Estimated by a model fitted to DFT

estimated HSE06 gives the nearest-neighbour pair of a single Na interstitial and Nb occupying one Hf site in m-HfO2 (remark: shallow levels aren't counted) a +1/0 charge-state transition energy above the VBM of 4.17 eV.
ML-predicted HSE06 predicts that the Be_Al-K_i pair in α-Al2O3 (remark: shallow levels aren't counted) has a location of ε(+1/0) above the valence band edge of 0.88 eV.
ML-estimated HSE06 predicts that the Ga_Zr-Se_O pair in HfZrO4 (space group Pc) (an ordered alloy) (remark: shallow levels aren't counted) has a location of ε(+3/+1) above the valence band edge of 1.59 eV.
ML-HSE06 gives an extra, interstitial K atom beside a Fe interstitial in β-Si3N4 (space group P63/m) (remark: shallow levels aren't counted) a transition level above valence band (+2/+1) of 2.32 eV.
estimated HSE06 predicts that Sc at a Si site paired with an extra, interstitial Mn atom in 4H-SiC (remark: shallow levels aren't counted) has a ε(+2/+1) referenced to the valence band edge of 0.58 eV.